Estimated by a model fitted to DFT

According to ML-r2SCAN+rVV10, the manganese dioxide (100)/lead selenide (100) interface has a W<sub>sep</sub> of 0.89 J/m^2.
According to ML-r2SCAN+rVV10, the niobium-tin(110)/triclinic HZO(001) [baddeleyite (001)] interface (remark: this method failed a lab check: work of separation) has a W<sub>sep</sub> of 2.41 J/m^2.
According to ML-r2SCAN+rVV10, P63/mmc C(0001) on Pnma NiSi(111) has a W<sub>sep</sub> of 0.73 J/m^2.
At the ML-r2SCAN+rVV10 level, the Pt<sub>3</sub>Ge(101)/Ta<sub>2</sub>GaC(0001) interface shows a W<sub>sep</sub> of 5.37 J/m^2.
According to ML-r2SCAN+rVV10, the lithium antimonide (110)/ilmenite-type calcium stannate (10-14) interface has a W<sub>sep</sub> of 1.33 J/m^2.
According to ML-r2SCAN+rVV10, the hafnium monosilicide (110)/Ti<sub>9</sub>Se<sub>2</sub>(010) interface has a W<sub>sep</sub> of 2.29 J/m^2.
At the ML-r2SCAN+rVV10 level, the tin(100)/Zr<sub>3</sub>AlN(010) interface shows a W<sub>sep</sub> of 2.97 J/m^2.
According to ML-r2SCAN+rVV10, the Pd<sub>7</sub>Se<sub>2</sub>(10-1)/AlGaN<sub>2</sub>(100) [wurtzite (11-20)] interface (remark: this method failed a lab check: work of separation) has a W<sub>sep</sub> of 1.99 J/m^2.
At the ML-r2SCAN+rVV10 level, Im-3m W(100) on Fm-3m ZrO2(111) (remark: this method failed a lab check: work of separation) shows a W<sub>sep</sub> of 2.68 J/m^2.
At the ML-r2SCAN+rVV10 level, the CoPt(001)/cobalt distannide (100) interface shows a W<sub>sep</sub> of 3 J/m^2.
At the ML-r2SCAN+rVV10 level, the iron platinum (001)/SmSI(0001) interface (remark: this method failed a lab check: work of separation) shows a W<sub>sep</sub> of 0.85 J/m^2.
According to ML-r2SCAN+rVV10, the strontium orthovanadate (01-12)/ZnPtF<sub>6</sub>(01-12) interface has a W<sub>sep</sub> of 0.86 J/m^2.
At the ML-r2SCAN+rVV10 level, Fm-3m VN(100) on Fm-3m MgS(100) (remark: this method failed a lab check: work of separation) shows a W<sub>sep</sub> of 0.54 J/m^2.
At the ML-r2SCAN+rVV10 level, the titanium digermanide (010)/zinc telluride (111)B interface (remark: this method failed a lab check: work of separation) shows a W<sub>sep</sub> of 0.77 J/m^2.
According to ML-r2SCAN+rVV10, the strontium selenide (100)/zinc thioaluminate (100) interface has a W<sub>sep</sub> of 0.35 J/m^2.
According to ML-r2SCAN+rVV10, the lead(001)/Pd-ended PdCoO<sub>2</sub>(0001) interface (remark: this method has passed no lab check, and failed one on pairs that react) has a W<sub>sep</sub> of 3.11 J/m^2.